Source of all values: a machine-learned model estimating the named method's output, not calculations or measurements. Some random noise has been added.

We report the ML-estimated r2SCAN segregation energy (negative when the best interface site is more stable than a site inside the semiconductor) for S at an interstitial site at the interface between LaGe and Si(110) (remark: an idealized interface) as -3.5 eV.
The ML-estimated r2SCAN work of separation (relaxed, with the impurity staying on whichever surface gives the lower energy) for an overlayer of Al3Sc(111) on 4H-type SiC(11-20) with F at 1/2 monolayer coverage at the buried interface (remark: not checked against measurements) is about 1.4 J/m2.
This section concerns an interstitial Co atom and an extra N atom between lattice sites in adjacent positions in the SiGe lattice (remark: all defects neutral), whose binding energy in ML-estimated HSE06 is 1.9 eV.
The ML-estimated r2SCAN prediction for the dopant segregation energy of an interstitial Hf atom in the interfacial region of ScNi2Ga/Si(111) (remark: an idealized interface) is -2.53 eV.
This section concerns the product of the Mo_i defect falling into a vacancy on the Zn sublattice in zinc-blende ZnSe, whose defect binding energy (pair and separate parts all uncharged, positive means bound) in ML-estimated HSE06 is about 4.75 eV.
For the 1NN complex of Ag at an interstitial site with substitutional Si on the Al site in AlN, the ML-estimated HSE06 binding energy (cost of moving the two defects far apart, all species neutral) is about 0.6 eV.
Within ML-estimated HSE06, the total vacancy-dopant binding energy for a vacant site bordered by one Mg and one As in substitutional positions in silicon (remark: all defects neutral) comes to 4.0 eV.
This section concerns Pd on the Sn sublattice and one Mg atom in place of a host Sn atom on neighbouring sites in rutile SnO2 (remark: all defects neutral), whose pair binding energy in ML-estimated HSE06 is 0.4 eV.
For As on a host lattice site where YGe meets SiGe(001) (remark: an idealized interface), the segregation energy (negative when the best interface site is more stable than a site inside the semiconductor) expected from ML-estimated r2SCAN is -1.8 eV.
Method: ML-estimated HSE06; property: binding energy of the added interstitial; structure: the complex formed when a single H interstitial joins the vacancy-dopant cluster SbV in silicon (remark: all defects neutral); value: 2.1 eV.
For the segregation energy of one Ag atom in an interstitial position at the boundary between Ge(110) and a film of Ir2Si (remark: an idealized interface), ML-estimated r2SCAN yields -2.24 eV.
The ML-estimated HSE06 number for the binding energy (drop in energy from two distant neutral defects to one neutral pair) of La2O3 containing interstitial Mn and Bi at a site normally held by O as nearest neighbours is 3.06 eV.
For the Zn(0001)-on-TiSi2(001) (C49 structure) interface carrying an amount of Cl equivalent to 0.17 ML (remark: this method has passed no lab check, and failed one on pairs that react), the film-substrate work of separation (including relaxation, with the impurity remaining on the surface where it is more stable) at the ML-estimated r2SCAN+rVV10 level of theory is about 1.0 J/m².
System: a defect pair in SiGe with the La-on-Ge substitution next to Co at an interstitial site; functional: ML-estimated HSE06; association energy (energy released on pairing, with all species neutral): 2.2 eV.
In the case of the Hf5Ge3 (Mn5Si3 type)/SiGe(110) interface with the Al_Si substitutional defect (remark: an idealized interface), the best-site segregation energy (interface minus semiconductor interior) from ML-estimated r2SCAN is -0.99 eV.
